Surrogate-model predictions

crystal, theory, remark, work of separation [J/m2]
Nb2AlC(10-10) on top of Bi(01-12), ML-r2SCAN+rVV10, -, 1.6
Fddd TiGe2(111) on R-3m NaErS2(10-14), ML-r2SCAN+rVV10, this method failed a lab check: work of separation, 0.46
HfH2(101) on top of Na3AgO2(001), ML-r2SCAN+rVV10, this method failed a lab check: work of separation, 0.85
fcc Co(100) on top of SrTl(110), ML-r2SCAN+rVV10, -, 2.15
Be(10-10) on top of Tc(0001), ML-r2SCAN+rVV10, -, 4.79
Cr(110) on PdSi(011) (MnP structure), ML-r2SCAN+rVV10, "this method has passed no lab check, and failed one on pairs that react", 3.28
Pm-3m MgAu(110) on R-3m MgAl2Se4(0001), ML-r2SCAN+rVV10, this method failed a lab check: work of separation, 0.36
PtCoO2(01-12) on top of PrH2(110), ML-r2SCAN+rVV10, -, 2.34